Calculated results with some random noise added

Task: estimate the approximate HSE06 result for the V_{O}-N_{O} complex in m-hafnia.
Answer: binding energy (positive if they attract) (N_O(-1) + v_O(-1) → N_O–v_O(-2)) -0.69 eV